Machine-learning estimates for possibly hypothetical materials (not calculations):

With ML-r2SCAN with hybrid band edges, we obtain for amorphous Sc1O1.09N0.27 on Si (remark: a learned potential made the glass; this method failed a lab check) a conduction-edge offset (Sc₁O₁.₀₉N₀.₂₇ relative to Si) of 1.27 eV.
Calculations on N on Se's site in CuBSe2 (I-42d) with ML-r2SCAN with HSE06 band edges (remark: further charges may be stable) yield an acceptor ionization energy (0/-1) of 0.05 eV.
With ML-DFT-r2SCAN, we obtain for Ru and Cu on each other's sites in Cu8Ir3RuO16 (P63/mmc) (charge: 0) a site-exchange energy for two neighboring atoms of 0.91 eV.
Calculations on Y₂CF₂ (P-3m1) (at 300 K) with ML-DFT-r2SCAN yield a lattice thermal conductivity without isotope scattering of 7.4 W m-1 K-1.
Calculations on Ce₄PtO₉ (Fmmm) with ML-DFT-r2SCAN yield a hole eff. mass of 2.98 mₑ.
With ML-DFT-r2SCAN, we obtain for Ba5MgInTe9Ir3 (R-3m) a bulk elastic modulus of 47.4 GPa.
Calculations on R-3 CaSnF6(01-12) on P-3c1 Mg4Nb2O9(0001) with ML-r2SCAN+rVV10 (remark: this method failed a lab check) yield a work per unit area to separate the interface into two free surfaces of 0.59 J m⁻².
With ML-r2SCAN+rVV10, we obtain for GdScPtSeI (R3m) a bulk elastic modulus of 39.9 GPa.
With ML-DFT-r2SCAN, we obtain for Rh₂PdSb (Fm-3m) a predicted Eg of 0.00 eV.
With ML-r2SCAN+rVV10 with HSE06 band edges, we obtain for R-3c NdAlO3(10-14) on P212121 Ag2SiO3(010), fit 2 (remark: 4f levels left out) a barrier height for holes going from NdAlO₃ to Ag₂SiO₃ of -0.69 eV.
With ML-DFT-r2SCAN, we obtain for the CuPt₄Po₂ (130) surface (Cmmm) a r2SCAN Ead(OOH) of 3.86 eV.
With ML-r2SCAN+rVV10, we obtain for UHSeCl (P3m1) a hole eff. mass of 8.0 mₑ.
Calculations on SiTa(PO₄)₃ (R-3) with ML-DFT-r2SCAN yield a formation energy from the elements of -2.64 eV per atom.
Calculations on Ca₄Sc₆Ga₃AgO₁₇ (P-1) with ML-r2SCAN+rVV10 yield a bulk elastic modulus of 140 GPa.
With ML-r2SCAN+rVV10, we obtain for the orthorhombic ZrPtGe(100)/trigonal Pr₂O₂S(01-11) interface (remark: this method failed a lab check) a work per unit area to separate the interface into two free surfaces of 1.82 J m⁻².
Calculations on Ba₂V₆Cu₃Rh₃Se₁₄ (R-3m) with ML-DFT-HSE06 yield a predicted Eg of 0.33 eV.